Surrogate-model predictions

At the ML-predicted r2SCAN+rVV10 level, YGa<sub>2</sub>(0001) on top of CdBr<sub>2</sub>(0001) [4H polytype] (remark: this method failed a lab check: work of separation) shows a work of separation of 1.5 J/m². According to ML-predicted r2SCAN+rVV10, hexagonal CdSe(10-10) on top of Ag<sub>2</sub>GeS<sub>3</sub>(110) has a work of separation of 0.5 J/m². At the ML-predicted r2SCAN+rVV10 level, Pd(100) on top of Mo<sub>3</sub>Ga(110) shows a work of separation of 4.8 J/m². At the ML-predicted r2SCAN+rVV10 level, Co<sub>2</sub>AlSi<sub>2</sub>(0001) on top of K<sub>2</sub>Te(111) (remark: this method failed a lab check: work of separation) shows a work of separation of 0.5 J/m². According to ML-predicted r2SCAN+rVV10, NbIr<sub>3</sub>(111) on top of TiSe<sub>2</sub>(0001) has a work of separation of 1.6 J/m². At the ML-predicted r2SCAN+rVV10 level, Pm-3n Nb3Te(110) on R-3c NdAlO3(01-12) (remark: this method failed a lab check: work of separation) shows a work of separation of 2 J/m². According to ML-predicted r2SCAN+rVV10, ScAl<sub>3</sub>(110) on top of ZnSe(110) (remark: this method failed a lab check: work of separation) has a work of separation of 1.5 J/m². According to ML-predicted r2SCAN+rVV10, Re(0001) on Al2SiO5(001) (andalusite structure) (remark: this method failed a lab check: a work of adhesion's change between two substrates) has a work of separation of 1.3 J/m². According to ML-predicted r2SCAN+rVV10, hexagonal BN(0001) on top of OsP<sub>2</sub>(010) has a work of separation of 0.3 J/m². At the ML-predicted r2SCAN+rVV10 level, Cmcm YGe3(010) on I4/mmm Ba4As2O(001) (remark: this method failed a lab check: work of separation) shows a work of separation of 1 J/m². According to ML-predicted r2SCAN+rVV10, Mg(10-11) on top of CaMg<sub>2</sub>Sb<sub>2</sub>(10-11) (remark: this method failed a lab check: work of separation) has a work of separation of 0.7 J/m². According to ML-predicted r2SCAN+rVV10, Fd-3m HfMo2(100) on Pm-3m Ni3Si(100) has a work of separation of 5.1 J/m².